According to ML-r2SCAN meta-GGA, amorphous Ta83Si17 oxide (remark: a learned potential made the glass) has a dielectric constant κ (static) of 14.9.
At the ML-r2SCAN meta-GGA level, amorphous Au43Ti23Zr20Fe14 oxide (remark: a learned potential made the glass) shows a dielectric constant κ (static) of 20.9.
At the ML-r2SCAN meta-GGA level, melt-quenched amorphous 80.8SiO₂·18.2CaO·1Ta₂O₅ (remark: a learned potential made the glass) shows a dielectric constant κ (static) of 5.53.
At the ML-r2SCAN meta-GGA level, melt-quenched amorphous 82TeO₂·18BaO (remark: a learned potential made the glass) shows a dielectric constant κ (static) of 20.2.